Neural-network predictions for materials that may not exist.

With ML-DFT (r2SCAN), we obtain for PtGe on c-BN(110) an interfacial energy of 3.8 J/m^2. Calculations on ScCu deposited on ZnO (000-1) with ML-DFT (r2SCAN) yield an interfacial energy of -5.3 J/m^2. Calculations on Ca5Sb3 deposited on β-Ga2O3 (001) with ML-DFT (r2SCAN) yield an interfacial energy of -2.1 J/m^2. With ML-DFT (r2SCAN), we obtain for ScAl3 on Si(111), with segregated Ga an interfacial energy of 0.8 J/m^2. Calculations on Ru2B3 deposited on Si (100), with Ba segregation with ML-DFT (r2SCAN) yield an interfacial energy of 0.8 J/m^2. With ML-DFT (r2SCAN), we obtain for Mg2Er deposited on AlSb (001) an interfacial energy of -0.4 J/m^2. With ML-DFT (r2SCAN), we obtain for RuB2 deposited on InGaP2 (001) an interfacial energy of 1.3 J/m^2. With ML-DFT (r2SCAN), we obtain for PdSi deposited on GaN (000-1) an interfacial energy of 1.2 J/m^2.